Surrogate-model predictions

AlN, As substitutional on Al complexed with a vacant N site
functional: estimated DFT-HSE06
remark: shallow levels aren't counted
transition level above valence band (+3/+2): 1.79 eV

cassiterite (SnO₂), Sc substitutional on Sn complexed with a vacant O site
functional: ML-estimated DFT-HSE06
binding energy (positive if they attract) (Sc_Sn(-1) + v_O(+1) → Sc_Sn–v_O(0)): 0.8 eV

ordered Hf₀.₅Zr₀.₅O₂ in Pc, No. 7, Sb substitutional on Zr complexed with a H interstitial defect, ordered alloy
functional: ML-estimated DFT-HSE06
binding energy (positive if they attract) (Fermi level at the host's own trapped hole's level): -0.06 eV

polar orthorhombic HfO₂ in Pca2₁, No. 29, Luᵢ diffusion, triply positive
functional: surrogate DFT-r2SCAN
migration barrier: 2.47 eV

zinc-blende InP in F-43m, Mo on In's site next to Si on In's site
functional: ML-estimated DFT-HSE06
binding energy (positive if they attract) (Fermi level at mid-gap): -0.2 eV

wurtzite ZnO in P63mc, Zr on Zn's site next to a vacancy of Zn
functional: ML-DFT-HSE06
binding energy (positive if they attract) (between neutral defects): 5.47 eV

cuprite (Cu₂O), H interstitial defect complexed with a vanadium interstitial defect
functional: ML-DFT-HSE06
remark: shallow levels aren't counted
transition level above valence band (+2/+1): 0.19 eV

4H-SiC in P63mc, As on Si's site next to Ge on C's site
functional: ML-estimated DFT-HSE06
binding energy (positive if they attract) (As_Si(+1) + Ge_C(0) → As_Si–Ge_C(+1)): 0.26 eV